Rough figures, taken from calculations and perturbed at random.

Next is Zn in place of Ge or Si at the interface of Si0.5Ge0.5 on Ge(001) (1.55×10¹⁴ per cm²) (remark: the alloy is an ordered stand-in), where approximate DFT (r2SCAN) puts the energy relative to the main interface site (in place of Si, in the first atomic layer of Si0.5Ge0.5) at 0.18 eV.
The approximate DFT (r2SCAN) result for the binding energy (positive if they attract) (F_O(+1) + H_i(+1) → F_O–H_i(+2)) of a H–F defect pair (H_i–F_O) in monoclinic HfO2 (No. 14) is -0.2 eV.
Going by approximate DFT (r2SCAN), the segregation energy per defect for a (31-40) GB in ruthenium decorated with C in void 2 and missing both its loosely packed and its tightly packed Ru atom should be -1.10 eV.
For the transition level above valence band (0/-1) of an In–Ge defect pair (InSi–GeSi) in diamond cubic Si (remark: Ge_Si–In_Si(0) may not be converged), approximate DFT (r2SCAN) yields about 0.67 eV.
We consider the InF3(01-12) [R-3c]/MnF2(101) [P42/mnm] heterointerface, for which the approximate r2SCAN+rVV10 with HSE06 band edges valence offset (film less substrate) is about -2.9 eV.
The approximate HSE06 + SOC value of the electron barrier from the first layer into the second for the junction between In0.9375Ga0.0625As and In0.125Ga0.875Sb on Al0.9375Ga0.0625Sb(110) is about 0.82 eV.
